Neural-network predictions

* SrCu3O4 in Cmmm, orthorhombic, interstitial copper (Cu_{i}): ML-r2SCAN with HSE06 band edges (remark: further charges may be stable) (+/0) charge transition level above the VBM 1.97 eV
* Te2Rh30Au21I5 in Pm, monoclinic: ML-DFT-r2SCAN (remark: without LO-TO splitting) highest optical phonon frequency at Γ 255 cm^-1